Estimated by a model fitted to DFT

| Compound | Functional | Remark | W_sep [J/m2] |
|---|---|---|---|
| I41md NbP(101) on Immm Na2PtO2(010) | ML-predicted r2SCAN+rVV10 | this method failed a lab check: work of separation | 1.32 |
| P-3m1 Ta2C(10-10) on Cmce LaOS(201) | ML-predicted r2SCAN+rVV10 | this method failed a lab check: work of separation | 2.97 |
| Pm-3m MgPd(110) on Fm-3m TaC(100) | ML-predicted r2SCAN+rVV10 | - | 1.94 |
| tetragonal YSi2(101)/orthorhombic CaTiO3(010) interface | ML-predicted r2SCAN+rVV10 | this method failed a lab check: work of separation | 1.72 |